Surrogate-model predictions for materials that may not exist (not calculations)

Formula	Symmetry	Functional	Bandgap (r2SCAN, SOC included) [eV]
C6H4Br2N2O	C2/c	ML-r²SCAN+SOC	3.16
C5F9NO5Rh	P-1	ML-r²SCAN+SOC	1.24
CaInTaO5	P2/m	ML-r²SCAN+SOC	3.40
Rb15NaCeBr13Cl7	C2/m	ML-r²SCAN+SOC	1.11